Estimates, from a fitted model

# ML-estimated bulk modulus [gigapascals]; ML-estimated θ_D [K]; ML-estimated coefficient of thermal conductivity [W/(m K)]; ML-estimated point of fusion [kelvin]
B2 C1 Co2 Sm1 182 480 22.4 1938
Cd1 F7 Mg2 Na1 73 420 2.32 1233
C2 Na2 O6 Zn1 64 440 1.84 940
GdSi3Cl7 16.6 190 1.22 561
Al1 Ni1 Sb1 [P-62m, no. 189] 102 330 37.5 1291
Al2ZnTe3.3Se0.7 40.1 230 3.03 1363
Ti6AlSiC3.2N0.8 172 740 21.5 2464
RbNiAs 32.5 190 8.1 1095
O3 S1 Sr1 57 350 1.81 1249
GaVFeAl 147 470 7.9 1404
Mg2Cu0.08Pd0.92O4 [Imma, no. 74] 152 540 8.0 1771
Ce1 F1 Se1 86 300 2.47 1973
C1 Nb2 O1 259 460 29.1 2476
Ba1 H4 Li2 O10 S2 36.3 370 1.04 755
Ni2Mo3C0.51N0.49 339 500 9.8 1774
Mg1 O6 Si2 Sr1 [R-3c, no. 167] 104 580 3.72 1694